interface between Cu3Au(111) and Nb2O5(110) (B-type pentoxide structure) by ML-r2SCAN+rVV10 with HSE06 band edges → n-SBH 1.23 eV
Al0.5625Ga0.4375As0.4375Sb0.5625/Hg0.4375Mg0.5625S on InP(001) by ML-HSE06 + SOC (remark: this method failed a lab check) → E_v(first layer) - E_v(second layer) 1.60 eV
amorphous Sb35As19La28S18 by ML-r2SCAN with HSE06's shift (remark: a learned potential made the glass; this method failed a lab check) → estimated band gap energy by the Tauc method 1.23 eV
TaCrP (#62) by ML-r2SCAN meta-GGA (remark: without LO-TO splitting) → highest optical phonon frequency at Γ 433 cm⁻¹